Surrogate-model predictions for materials that may not exist:

- Cd(0001)/NaF(001) interface: ML-r²SCAN+rVV10 with HSE06 band edges Schottky barrier Φ_n 3.7 eV
- SnSeO4 [R3, rhombohedral]: ML-r2SCAN B_0 39 GPa